Cl₂H₂₂N₁₀NiP₁₀S₂ (P1̄, no. 2); ML-r2SCAN+rVV10 shifted to the HSE06 gap; optical birefringence (λ → ∞): 0.09
Br₆IrNaRb₂ (P3̄m1, no. 164); ML-r2SCAN+rVV10 shifted to the HSE06 gap; optical birefringence (λ → ∞): 0.014
Ca₃Mg₃Na₄Se₈ (Cm, no. 8); ML-r2SCAN+rVV10 shifted to the HSE06 gap; optical birefringence (λ → ∞): 0.018
Al₃As₄B (Cm, no. 8); ML-r2SCAN shifted to the HSE06 gap; optical birefringence (λ → ∞): 0.06
Br₆Na₄Sr (Cmcm, no. 63); ML-r2SCAN+rVV10 shifted to the HSE06 gap; optical birefringence (λ → ∞): 0.012
C6H8AuN6O6 (P21/c); ML-r2SCAN+rVV10 shifted to the HSE06 gap; optical birefringence (λ → ∞): 0.3
Ca₂Na₃O₆W (C2/m, no. 12); ML-r2SCAN shifted to the HSE06 gap; optical birefringence (λ → ∞): 0.08
CoHf₂Ho₂O₁₄Se₂ (P1̄, no. 2); ML-r2SCAN+U shifted to the HSE06 gap; optical birefringence (λ → ∞): 0.09
Ba₂CoO₂S₂Zn (P3m1, no. 156); ML-r2SCAN shifted to the HSE06 gap; optical birefringence (λ → ∞): 0.12
CaCl₈Li₃Tl₃ (R3̄m, no. 166); ML-r2SCAN+rVV10 shifted to the HSE06 gap; optical birefringence (λ → ∞): 0.04
CaMgRh2O5 (P2/m); ML-r2SCAN shifted to the HSE06 gap; optical birefringence (λ → ∞): 0.21
Ca₂Cl₈NaTl₃ (P3̄m1, no. 164); ML-r2SCAN+U+rVV10 shifted to the HSE06 gap; optical birefringence (λ → ∞): 0.06
HO₄RbS (P2₁/c, no. 14); ML-r2SCAN shifted to the HSE06 gap; optical birefringence (λ → ∞): 0.025
CoGeNaO₄ (Pnma, no. 62); ML-r2SCAN shifted to the HSE06 gap; optical birefringence (λ → ∞): 0.08
Al₈Ca₃O₁₆Os (P1, no. 1); ML-r2SCAN shifted to the HSE06 gap; optical birefringence (λ → ∞): 0.021
Ca2V4Te3O18 (C2/c); ML-r2SCAN shifted to the HSE06 gap; optical birefringence (λ → ∞): 0.14
Ca2OF2 (C2/c); ML-r2SCAN+U shifted to the HSE06 gap; optical birefringence (λ → ∞): 0.025
Na7O2(PO4) (Cc); ML-r2SCAN shifted to the HSE06 gap; optical birefringence (λ → ∞): 0.013
C₁₄H₁₃CuN₃OSe (P1̄, no. 2); ML-r2SCAN+rVV10 shifted to the HSE06 gap; optical birefringence (λ → ∞): 0.4
Na2CuF4 (Pbam); ML-r2SCAN+U shifted to the HSE06 gap; optical birefringence (λ → ∞): 0.04
Mo₄Ni₅O₃₀Sr₁₀W (P1̄, no. 2); ML-r2SCAN shifted to the HSE06 gap; optical birefringence (λ → ∞): 0.010
Co₃Gd₂MgO₁₆Tb₆ (P6₃/mmc, no. 194); ML-r2SCAN shifted to the HSE06 gap; optical birefringence (λ → ∞): 0.024
BaCr₂Mn₅O₁₃Pb (C222, no. 21); ML-r2SCAN+U shifted to the HSE06 gap; optical birefringence (λ → ∞): 0.15
Cl₆InSr₂Tl (R3, no. 146); ML-r2SCAN shifted to the HSE06 gap+SOC; optical birefringence (λ → ∞): 0.019